Surrogate-model predictions

P6₃/mmc LiO(11-20) on F-43m SiC(110) by estimated r2SCAN+rVV10 → interface separation energy 2.4 J/m²
Pm-3m LaPb₃(110) on Cmce BaB₂Se₆(001) by estimated r2SCAN+rVV10 (remark: this method failed a lab check: work of separation) → interface separation energy 0.8 J/m²
R-3m Bi3Se4(0001) on Fm-3m CoSi2(111) by estimated r2SCAN+rVV10 → interface separation energy 1 J/m²
Pm-3m Ti₃AlN(111) on R-3 CaPdF₆(01-12) by estimated r2SCAN+rVV10 (remark: this method failed a lab check: work of separation) → interface separation energy 6.3 J/m²
Pnma Sb₂Se₃(100) on I-42m Cu₂HgGeS₄(001) by estimated r2SCAN+rVV10 → interface separation energy 0.3 J/m²
P42/mnm V8N(100) on P4mm PbTiO3(210) by estimated r2SCAN+rVV10 (remark: this method failed a lab check: work of separation) → interface separation energy 3.1 J/m²
CoAl(110) coating on Zr-terminated ZrB₂(0001) (aluminium diboride type) by estimated r2SCAN+rVV10 (remark: this method has passed no lab check, and failed one on pairs that react) → work of interfacial separation per unit area 4.5 J/m²
Pm-3m RuAl(110) on F-43m BN(110) by estimated r2SCAN+rVV10 (remark: this method failed a lab check: work of separation) → interface separation energy 2.4 J/m²
Fd-3m LaRh2(100) on P63/mmc Mg(10-10) by estimated r2SCAN+rVV10 → interface separation energy 2.5 J/m²
C2/m TaSb₂(10-1) on I4/mcm Mo₅Si₃(110) by estimated r2SCAN+rVV10 → interface separation energy 2.2 J/m²
Fm-3m NbN(100) on Pnnm RuSb₂(110) by estimated r2SCAN+rVV10 (remark: this method failed a lab check: work of separation) → interface separation energy 1.2 J/m²
Pm-3m Ni3Si(111) on P63/mmc Zr(0001) by estimated r2SCAN+rVV10 → interface separation energy 4.5 J/m²